ML estimates for known or invented materials (not simulated directly):

ML-DFT-r2SCAN predicts that BaI2 (Fm-3m, #225) has a mass per unit volume of 4.61 g/cm³.